{"formula": "Zr2Co3Sn", "sg": "P63/mmc, no. 194", "xc": "ML-DFT (r2SCAN)", "N(E_F) [per eV per atom]": 0.63}
{"formula": "WP2Be", "sg": "Fm-3m", "xc": "ML-DFT (PBEsol)", "N(E_F) [per eV per atom]": 0.377}
{"formula": "TiWFe4Al2", "sg": "R3m", "xc": "ML-DFT (r2SCAN)", "N(E_F) [per eV per atom]": 0.241}
{"formula": "CaZrRh2As2", "sg": "P63/mmc", "xc": "ML-r2SCAN+rVV10", "N(E_F) [per eV per atom]": 0.569}